Machine-learning estimates, not calculations

Formula  System  Theory  Remark  Transition level above valence band (+1/0) [eV]
ferroelectric orthorhombic HfO2  Y on Hf's site next to interstitial Hf  ML-predicted HSE06  shallow levels aren't counted  4.73